# Machine-learning estimates for real and hypothetical materials

monoclinic Lu2Co2Si2C in C2/m by ML-DFT-r2SCAN → energy gain of the FM state over the most stable alternative spin configuration -2 meV per magnetic atom
Nb2CoTe7Mo2 in Cm by ML-r²SCAN+rVV10 → energy gain of the FM state over the most stable alternative spin configuration -10 meV per magnetic atom
KTlFe2Sb2F16 in Pmna by ML-r²SCAN+U → energy gain of the FM state over the most stable alternative spin configuration -33 meV per magnetic atom
VAlSi2O5Br in R-3m by ML-r²SCAN+U → energy gain of the FM state over the most stable alternative spin configuration -18 meV per magnetic atom